Estimated by a model fitted to DFT

Calculations on rhombohedral Al2O3(0001) on CaZn2As2(0001) with ML-estimated r²SCAN+rVV10 yield a work of separation W_sep of 1.02 J/m2.